These calculated values have been blurred a little, so none is exact

formula	system	theory	remark	pair binding energy (isolated defects minus complex) for neutral defects [eV]
4H-silicon carbide	native C interstitial paired with N in an interstitial position (C_i–N_i)	approximate HSE06	N_i can rearrange into a lower defect	3.91